Please note that all values here are machine-learned estimates of the indicated method's results, not actual calculations or measurements. Some random noise has been added.

Note on an interface holding carbon at a dose of 9.5e14 cm^-2 between NiAl(110) and VSi2(11-21) (remark: this method has passed no lab check, and failed one on pairs that react): relaxed adhesion energy (work per area to split the interface, minimized over which surface keeps the impurity) with ML-predicted r2SCAN+rVV10 is 2.21 J/m^2.
The relaxed adhesion energy (work per area to split the interface, minimized over which surface keeps the impurity) that ML-predicted r2SCAN+rVV10 assigns to Pt(001) deposited over sulfur at an areal density of 13.9 nm^-2 on tetragonal zirconia-type ZrO2(001) (remark: this method failed a lab check: a work of adhesion's change between two substrates) is about 0.72 J/m^2.
Here the association energy (neutral defects, positive means attraction) for the complex formed by a F interstitial and a H interstitial in zinc blende SiGe (F-43m, long-range-ordered alloy) is given by ML-predicted HSE as 1.50 eV.
The ML-predicted HSE functional places the binding energy for a single tantalum adatom and the Si_S substitutional defect side by side in ML MoS2 (remark: all defects neutral) at 0.96 eV.
Within the ML-predicted HSE approximation, the binding energy of the complex (neutral pair from neutral constituents, energy released on pairing) for the Br–Sn complex (Br_Ge–Sn_Si) in zinc-blende GeSi (ordered arrangement of the alloy atoms) takes the value 1.04 eV.
